{"compound": "Te", "space_group": "P3_121", "system": "B_Te center", "method": "ML-r2SCAN+rVV10 with HSE06 band edges", "remark": "further charges may be stable", "acceptor ionization energy (0/−) [eV]": 0.00}
{"compound": "NiO2", "space_group": "P-3m1", "system": "C_O center", "method": "ML-DFT-HSE06", "remark": "further charges may be stable", "acceptor ionization energy (0/−) [eV]": 1.74}
{"compound": "Mg2Co6Sn9O29", "space_group": "Immm", "system": "V_Co center", "method": "ML-r2SCAN with HSE06 band edges", "remark": "further charges may be stable", "acceptor ionization energy (0/−) [eV]": 1.42}
{"compound": "Sc2GeS4", "space_group": "P-3m1", "system": "Ta_Sc center", "method": "ML-DFT-HSE06", "remark": "further charges may be stable", "acceptor ionization energy (0/−) [eV]": 1.59}
{"compound": "KUS3", "space_group": "I4/mcm", "system": "S on K's site", "method": "ML-DFT-HSE06", "remark": "further charges may be stable", "acceptor ionization energy (0/−) [eV]": 0.88}
{"compound": "alpha-La2W2O9", "system": "H_i center", "method": "ML-DFT-HSE06", "remark": "further charges may be stable", "acceptor ionization energy (0/−) [eV]": 4.24}
{"compound": "VFe15P64", "space_group": "C2", "system": "Vac_Fe center", "method": "ML-DFT-HSE06", "remark": "further charges may be stable", "acceptor ionization energy (0/−) [eV]": 0.78}
{"compound": "Mo2SeS3", "space_group": "Pm", "system": "S vacancy", "method": "ML-DFT-HSE06", "remark": "further charges may be stable", "acceptor ionization energy (0/−) [eV]": 0.84}
{"compound": "SnSe2", "space_group": "P1", "system": "As_Se center", "method": "ML-DFT-HSE06", "remark": "further charges may be stable", "acceptor ionization energy (0/−) [eV]": 1.14}
{"compound": "CdZn4O5", "space_group": "I-4m2", "system": "Li on Cd's site", "method": "ML-DFT-HSE06", "remark": "further charges may be stable", "acceptor ionization energy (0/−) [eV]": 0.18}
{"compound": "Mg2Ge2SbP3", "space_group": "C2", "system": "P on Mg's site", "method": "ML-DFT-HSE06", "remark": "further charges may be stable", "acceptor ionization energy (0/−) [eV]": 1.15}
{"compound": "Ba2BiInS5", "space_group": "Cmc2_1", "system": "Co_In center", "method": "ML-DFT-HSE06", "remark": "further charges may be stable", "acceptor ionization energy (0/−) [eV]": 0.36}